Estimates, from a fitted model

ML-estimated band gap E_g [electron-volts]
Ag₆CsSbSe₅ | 1.2
AgGaTe₁.₉Se₀.₁ | 1.3
Ge₀.₉₅Si₀.₀₅ | 0.77
Ni₅ZnO₆ | 3.8
Li2.4Rb0.6PS4 | 3.6
GdI₇Sr₂ | 3.6
Mg₀.₈₃Mn₀.₁₇S | 3.6
Cu₁.₉₂Ag₀.₀₈NiSnSe₄ | 1.0
Na2MnSi3S8 | 3.1
Ga₁.₉Cu₀.₁S₂.₉₅ | 2.6
GaIn3O6 | 3.2
Li₁.₇K₀.₃MnO₂ | 3.6
Cu₁.₉Li₀.₁ZnGeS₄ | 2.1
PbMnLi₂Se₄ | 0.9
NdAsSe3 | 1.2
I41/a NaEr3P2S10 | 2.8
K₂Ti₀.₉₇Nb₀.₀₃Cl₆ | 2.2
AgSbP₂Se₅.₉₂S₀.₀₈ | 1.7
Sc0.33Ga0.67N | 3.6
Ag₅AsSe₄Cl₂ | 1.7
MgN0.8C1.2 | 4.5
RbPrTe2 | 2.2
BaB₅.₇Ir₀.₃ | 1.5
H₁₂C₆SeO₅F₃ | 4.7
Mg₂Ge₀.₉₇Si₀.₀₃ | 0.70
Ca₀.₆₄Sr₀.₃₆S | 4.3
K0.26Na0.74AlSi2O6 | 7.9
Ce₂As₂S₇ | 2.0
SrC₀.₉₅₂S₀.₉₅₂N₀.₉₂Cl₀.₀₈ | 4.1
SmTlSiS₄ | 2.8
K₀.₂₅Rb₀.₇₅SrCO₃F | 6.4
Y₂Te₀.₂Se₁.₈O₇ | 4.2